Every entry in this file is a machine-learned estimate of what the listed functional would return, not a calculated or measured result. Some random noise has been added.

Turning to an extra W atom between lattice sites and the P_Sc substitutional defect on neighbouring sites in Sc2O3, the estimated HSE06 binding energy (neutral pair relative to its separate neutral parts, positive if bound) amounts to 1.6 eV.
For the binding energy of an extra Al atom between lattice sites and a single Cu interstitial side by side in bulk 2H-WSe2 (remark: all defects neutral), estimated HSE06 yields 0.4 eV.
Estimated r2SCAN | one H atom in an interstitial position placed at the amorphous Sc0.9Hf0.1O1.55-on-Si(001) interface (remark: an idealized interface; a learned potential made the glass) | segregation energy (best interface site versus semiconductor bulk, negative values favour pile-up) | -1.47 eV
As for ZrN(110) (rock salt structure) coated with Cu(111), with 6.8 atoms/nm² of P at the boundary (remark: not checked against measurements), the work of separation (relaxed separated slabs minus the joined interface, per unit area, with the impurity on its preferred side) with estimated r2SCAN comes out at 1.86 J/m².
